Values estimated by a neural network for real and hypothetical materials (not calculations)

formula  space group  case  functional  remark  result
Cu$_2$MnGeSe$_3$S  Cm  (010) face, from the bulk band edges  ML-r2SCAN meta-GGA  -  E$_{vac}$ − E$_{VBM}$ 5.5 eV
Cd2BeO3  P21  (101) surface  ML-r2SCAN meta-GGA  -  E$_{vac}$ − E$_{VBM}$ 5.8 eV
TbCoAg$_2$O$_6$  Cc  -  ML-r2SCAN+U and HSE06  -  ion-clamped dielectric constant 7.3
WIr3 on α-Ga2O3(0001)  -  -  ML-r2SCAN meta-GGA  -  interfacial energy γ 2.6 J/m^2
P-3m1 SiTe2(10-10) on Pm-3n Mo3Si(110)  -  -  ML-r2SCAN+rVV10  this method failed a lab check  work of separation 3.5 J/m^2
SrY$_{21}$InSn$_7$Ru$_{14}$  C2/m  -  ML-r2SCAN meta-GGA  -  plasma energy 2.0 eV
gillespite-type CaCrSi$_4$O$_{10}$  -  -  ML-r2SCAN+U  -  formation energy -3.0 eV atom⁻¹
Ba$_2$Zn$_2$As$_3$  C2/m  oxygen on the arsenic site  ML-HSE06 hybrid DFT  further charges may be stable  charge-state transition level (1+/0) referenced to the VBM 0.4 eV
amorphous Y50Nb27Ta23 oxide  -  -  ML-r2SCAN+rVV10  a learned potential made the glass  mass density ρ$_m$ 5.9 g/cc
β-Ga2O3/β-AlIn0.25Ga0.75O3 on β-Al0.5In0.5GaO3(010)  -  -  an ML model of a dielectric-dependent hybrid + SOC  this method failed a lab check  valence-band edge of β-Ga$_2$O$_3$ above that of β-AlIn$_{0.25}$Ga$_{0.75}$O$_3$ 0.1 eV
LiTeOF5  P-1  -  ML-r2SCAN+U  -  CBM effective mass 1.1 m₀
LiBa$_5$GaN$_3$F$_5$  Pnma  -  ML-r2SCAN meta-GGA  -  modulus of rigidity (G) 28 GPa
PbBe(SeO$_3$)$_2$  R$\bar{3}$  (10$\bar{1}$4) face  ML-r2SCAN+rVV10  -  E$_{vac}$ − E$_{VBM}$ 6.4 eV
BaPdPt  Imma  -  ML-r2SCAN meta-GGA  -  predicted electronic band gap 0.0 eV
Hf$_3$Mn$_4$Zn$_6$Au$_3$  P4$_2$/ncm  -  ML-DFT-LDA  -  modulus of rigidity (G) 56 GPa
CaSi$_4$Al$_2$  I4/mmm  (110) face  ML-r2SCAN meta-GGA  -  r2SCAN E$_{ad}$(NH$_3$) -1.0 eV
non-crystalline SiTiAlNbO$_x$N$_y$ (Si:Ti:Al:Nb = 53:20:14:13, O:N = 56:44)  -  -  ML-r2SCAN with HSE06's shift  a learned potential made the glass; this method failed a lab check  predicted Tauc bandgap E$_g$ 3.4 eV
Ba3WO6  P-1  -  ML-r2SCAN+U  -  modulus of rigidity (G) 28 GPa
CuVTe2  P-3m1  -  ML-GGA-PBEsol  -  bulk resistivity at room temperature 99 μΩ cm
lithium indium tungstate (LiInW$_2$O$_8$)  P2/c  (100) face  ML-r2SCAN meta-GGA  -  E$_{vac}$ − E$_{VBM}$ 7.2 eV
Mo4Se7N  Pca21  Mo vacancy, in the growth that favours it most  ML-r2SCAN+rVV10 with HSE06 band edges  further charges may be stable  formation energy with the Fermi level at midgap 3.2 eV
KTaO$_3$/NaSbO$_3$ heterostructure (substrate: SrTiO$_3$(001))  -  -  an ML model of a dielectric-dependent hybrid + SOC  this method failed a lab check  valence-band edge of KTaO$_3$ above that of NaSbO$_3$ 0.5 eV
CaAu$_2$O$_4$  I4$_1$/a  promethium on the calcium site  ML-HSE06 hybrid DFT  further charges may be stable; 4f levels left out  charge-state transition level (1+/0) referenced to the VBM 2.9 eV
Fr2SiF6  Fm-3m  -  ML-r2SCAN meta-GGA  -  static dielectric constant ε$_0$ 5.2
amorphous Ti67Hf20Nb13 oxide  -  -  ML-r2SCAN with HSE06's shift  a learned potential made the glass; this method failed a lab check  predicted Tauc bandgap E$_g$ 4.1 eV
Ca$_6$La$_8$Gd$_4$Mg$_3$N$_6$  C2/m  -  ML-r2SCAN meta-GGA  -  compression modulus 40 GPa
Te$_6$O  P$\bar{3}$1c  oxygen vacancy hopping, path: the easiest  ML-r2SCAN on a learned potential's paths  -  E$_{mig}$ 0.9 eV
non-crystalline Al$_{0.84}$P$_{0.16}$O$_{1.66}$  -  -  ML-r2SCAN+rVV10  a learned potential made the glass  tensile modulus 132 GPa
MgMn$_3$I$_8$  R$\bar{3}$m  -  ML-r2SCAN+U+rVV10  -  effective mass of holes 1.5 m₀
non-crystalline Ti$_{0.9}$Al$_{0.1}$O$_{1.95}$  -  -  ML-r2SCAN+rVV10  a learned potential made the glass  E$_{form}$ -3.3 eV atom⁻¹
GaPSb (18.75% Sb)/InAlP (18.75% In) heterostructure (substrate: GaAs(001))  -  -  ML-HSE06 + SOC  this method failed a lab check  conduction-band edge of In$_{0.1875}$Al$_{0.8125}$P above that of GaP$_{0.8125}$Sb$_{0.1875}$ -0.3 eV
Ca2Mn4BeFe2O12  Pbcn  -  ML-r2SCAN+U  -  effective mass of holes 7 m₀